Estimates, from a fitted model

ML-estimated Debye temperature [K]:
BaNiRu2S6: 280
CePt2Sn: 200
TaC8: 670
Ho10FeAl3: 220
BaGa3: 260
Fe0.95Co0.05Sb2S4: 240
BaSnN2 [Pna21, no. 33]: 320
NbZr2: 180